Estimates for ideal, clean interfaces

formula; method; remark; work of separation W_sep [J/m2]
tetragonal Zr2Ni (211) grown on cubic V3Sb (110); ML-r²SCAN+rVV10; -; 4.63
B1 TbTe (100) grown on cubic Ir (111); ML-r²SCAN+rVV10; -; 2.77
hexagonal TiSe (10-10) grown on cubic RuAl (110); ML-r²SCAN+rVV10; -; 2.53
face-centered cubic Pt (111) grown on tetragonal MnF2 (110); ML-r²SCAN+rVV10; this method failed a lab check: work of separation; 0.69
hexagonal FeSn (10-10) grown on trigonal Mg3Sb2 (0001); ML-r²SCAN+rVV10; this method failed a lab check: work of separation; 1.01
I4/mmm Mn2Au(110) on P4mm BaTiO3(210); ML-r²SCAN+rVV10; this method failed a lab check: work of separation; 1.49
V (110)/B-terminated Mo2B (001) (CuAl2 type); ML-r²SCAN+rVV10; this method has passed no lab check, and failed one on pairs that react; 5.67
tetragonal MgF2 (100) grown on tetragonal BaCu2O2 (001); ML-r²SCAN+rVV10; -; 0.59